Rough figures, taken from calculations and perturbed at random

{"formula": "alpha-quartz SiO2", "sg": "P3_221", "case": "N-for-O substitution paired with a Zr-for-Si substitution", "xc": "approximate HSE", "transition level above valence band (+1/0) [eV]": 1.81}
{"formula": "anatase TiO2", "sg": "I4_1/amd", "case": "Sn_i diffusion, q = +4", "xc": "approximate r²SCAN", "remark": "In r2SCAN a form with the displaced host atom further from the guest, or the host further rearranged, lies up to 0.2 eV below the lowest compact form", "migration barrier (in all three dimensions) [eV]": 1.39}
{"formula": "beta-Si3N4", "case": "C-for-N substitution paired with a C-for-Si substitution", "xc": "approximate HSE", "transition level above valence band (0/-1) [eV]": 1.99}
{"formula": "cubic Y2O3", "sg": "Ia-3", "case": "Ca-for-Y substitution paired with a F-for-O substitution", "xc": "approximate HSE", "remark": "a level of Ca_Y–F_O(-1) may be missing", "transition level above valence band (0/-1) [eV]": 5.32}
{"formula": "monoclinic HfO2", "sg": "P21/c", "case": "S on O's site next to Sr on Hf's site", "xc": "approximate HSE", "remark": "S_O–Sr_Hf(+4) may not be converged", "transition level above valence band (+4/+2) [eV]": 1.97}
{"formula": "monoclinic Ga2O3", "case": "Mg-for-Ga substitution paired with an O vacancy", "xc": "approximate HSE", "binding energy (positive if they attract) (Mg_Ga(-1) + v_O(+2) → Mg_Ga–v_O(+1)) [eV]": 0.77}
{"formula": "4H-SiC", "case": "Mg-for-Si substitution paired with a Si vacancy", "xc": "approximate HSE", "remark": "Mg_Si–v_Si(-3) can rearrange into a lower defect; Mg_Si–v_Si(-4) may not be converged; Mg_Si–v_Si can rearrange into a lower defect", "transition level below conduction band (-3/-4) [eV]": 0.18}
{"formula": "Cu2O", "sg": "Pn-3m", "case": "Mg on Cu's site next to interstitial H", "xc": "approximate HSE", "remark": "the host may rearrange around Mg_Cu–H_i(+1)", "binding energy (positive if they attract) (Mg_Cu(+1) + H_i(0) → Mg_Cu–H_i(+1)) [eV]": 0.4}
{"formula": "GaN", "case": "Mg-for-Ga substitution paired with the F interstitial", "xc": "approximate HSE", "remark": "Mg_Ga–F_i can rearrange into a lower defect; F_i can rearrange into a lower defect", "binding energy (positive if they attract) (Mg_Ga(-1) + F_i(-1) → Mg_Ga–F_i(-2)) [eV]": 0.44}
{"formula": "HfSiO4", "sg": "I4_1/amd", "case": "B-for-Si substitution paired with an O vacancy", "xc": "approximate HSE", "binding energy (positive if they attract) (B_Si(-1) + v_O(+2) → B_Si–v_O(+1)) [eV]": 2.89}
{"formula": "molybdenite (MoS2)", "sg": "P6_3/mmc", "case": "Cl-for-S substitution paired with the H interstitial", "xc": "approximate HSE", "transition level above valence band (+2/0) [eV]": 0.82}
{"formula": "diamond (C)", "case": "substitutional Ge impurity paired with a C interstitial", "xc": "approximate HSE", "remark": "Ge_C–C_i(-2) may not be converged", "binding energy (positive if they attract) (Ge_C(0) + C_i(-2) → Ge_C–C_i(-2)) [eV]": 2.37}
{"formula": "bixbyite In2O3", "sg": "Ia-3", "case": "Si-for-In substitution paired with a Zr-for-In substitution", "xc": "approximate HSE", "binding energy (positive if they attract) (Fermi level at the conduction band's bottom) [eV]": 0.04}
{"formula": "MgO", "case": "diffusion of O-site F via O vacancies, q = +3", "xc": "approximate r²SCAN", "remark": "The guest and the vacancy have formal charges of one sign, so they may repel, and be kept together only by the definition", "migration barrier (in all three dimensions) [eV]": 1.71}
{"formula": "wurtzite AlN", "sg": "P63mc", "case": "Li on Al's site next to Y on Al's site", "xc": "approximate HSE", "binding energy (positive if they attract) (Li_Al(-1) + Y_Al(0) → Li_Al–Y_Al(-1)) [eV]": 0.09}
{"formula": "monoclinic ZrO2", "sg": "P2_1/c", "case": "Ga-for-Zr substitution paired with a Ta-for-Zr substitution", "xc": "approximate HSE", "binding energy (positive if they attract) (Ga_Zr(-1) + Ta_Zr(0) → Ga_Zr–Ta_Zr(-1)) [eV]": 0.33}